Estimated by a model fitted to DFT

According to estimated r²SCAN+rVV10, Fd-3m ZrMo2(110) on Pm-3m TmTl(110) has a work of separation of 3.16 J/m².
According to estimated r²SCAN+rVV10, Re(10-10) covered by BaAg2(011) has a work of separation of 2.36 J/m².
According to estimated r²SCAN+rVV10, Cu2CdGeTe4(001) covered by TiRe(100) (remark: this method failed a lab check: work of separation) has a work of separation of 2.83 J/m².
At the estimated r²SCAN+rVV10 level, Cr3C2(101) covered by MnPt(110) shows a work of separation of 4 J/m².
At the estimated r²SCAN+rVV10 level, Rb2S3(100) covered by YbSi2(10-11) (remark: this method failed a lab check: work of separation) shows a work of separation of 0.94 J/m².
According to estimated r²SCAN+rVV10, SrHfO3(010) covered by TiAl(001) (remark: this method failed a lab check: work of separation) has a work of separation of 2.71 J/m².
At the estimated r²SCAN+rVV10 level, Fm-3m Ir(111) on P21/m Zn3Mo2O9(001) (remark: this method failed a lab check: work of separation) shows a work of separation of 1.26 J/m².
According to estimated r²SCAN+rVV10, Ir(100) covered by TaSi2(0001) has a work of separation of 5.75 J/m².
At the estimated r²SCAN+rVV10 level, La2O2Se(01-11) covered by WC(10-10) (remark: this method failed a lab check: work of separation) shows a work of separation of 1.09 J/m².
At the estimated r²SCAN+rVV10 level, Dy(10-10) covered by tetragonal YSi2(001) shows a work of separation of 2.78 J/m².
At the estimated r²SCAN+rVV10 level, Fm-3m Ag(111) on Pna21 CdP2(010) (remark: this method failed a lab check: work of separation) shows a work of separation of 1.03 J/m².
According to estimated r²SCAN+rVV10, a TiAl(101) coating on YB-terminated YB2(11−21) (remark: this method has passed no lab check, and failed one on pairs that react) has a work of separation of 3.25 J/m².
According to estimated r²SCAN+rVV10, CsS(011) covered by HoTe(100) (remark: this method failed a lab check: work of separation) has a work of separation of 0.3 J/m².
According to estimated r²SCAN+rVV10, Zr5Si3(0001) covered by AlTi4N3(0001) has a work of separation of 4.23 J/m².
According to estimated r²SCAN+rVV10, SiGe(110) covered by ThNi2(10-10) (remark: this method failed a lab check: work of separation) has a work of separation of 4.32 J/m².
At the estimated r²SCAN+rVV10 level, Li(110) covered by MnSb(10-11) shows a work of separation of 2 J/m².